# Values estimated by a neural network for real and hypothetical materials

| formula | symmetry | system | theory | remark | result |
|---|---|---|---|---|---|
| rhombohedral GeNi₃V₂ | No. 166 | - | ML-DFT (r2SCAN) | - | reflectivity at the dip 52.4 % |
| tetragonal Ga₂Ta₂W | No. 127 | - | ML-DFT (r2SCAN) | - | (ρλ)_max (worst transport axis) 34.5 ×10⁻¹⁶ Ω m² |
| Ra2AlNbO6 | R3 | (11-20) surface, from the bulk band edges | ML-DFT (r2SCAN) | - | electron affinity χ 2.33 eV |
| tetragonal Al₂BeN₄Sn | No. 121 | - | ML-DFT (r2SCAN) | - | m*_DOS (electrons) 0.31 m0 |
| SrMg3SnN4 | Cm | - | ML-DFT (r2SCAN) | - | average phonon frequency 353 1/cm |
| orthorhombic La₂O₇W₂ | No. 58 | - | ML-r²SCAN+U shifted to the HSE06 gap | - | birefringence Δn at long wavelengths 0.222 |
| cubic GaNi₂W | No. 216 | neutral W vacancy defect, W-rich growth conditions | ML-DFT (r2SCAN) | - | Δμ_tot -0.17 Bohr magnetons |
| tetragonal O₆TeY₂ | No. 142 | - | ML-DFT (r2SCAN) | - | binding energy of the hole polaron 307 meV |
| tetragonal In₅Ir₄Mn | No. 123 | - | ML-DFT (r2SCAN) | - | E 162 GPa |
| chalcopyrite zinc tin antimonide(101) slab | - | from the bulk band edges | ML-r²SCAN+rVV10 | - | electron affinity χ 4.20 eV |
| orthorhombic Ca₅O₁₄Pb₄W | No. 55 | - | ML-DFT (r2SCAN) | - | vibrational free energy at 298 K 15 meV per atom |
| triclinic Br₁₀Cr₂H₂₇N₉ | No. 1 | - | ML-r²SCAN+U+rVV10 | - | fractional change in magnetic moment per fractional change in volume 0.04 |
| amorphous As48Zn38Zr14 oxide | - | - | ML-r²SCAN+rVV10 | a learned potential made the glass | ⟨CN_cation⟩ 4.66 |
| Re(0001) deposited on ReB₂(101̄0) (rhenium diboride type) | - | - | ML-r²SCAN+rVV10 | this method failed a lab check | equilibrium wetting angle θeq 48 ° |
| triclinic InScTi₂Zn₂ | No. 2 | - | ML-DFT (r2SCAN) | - | density of states at the Fermi energy 0.465 per eV per atom |
| trigonal Co₉In₃Sn₅Te₁₀ | No. 162 | - | ML-DFT (r2SCAN) | - | spectral extent of optical hyperbolicity 0.000 eV |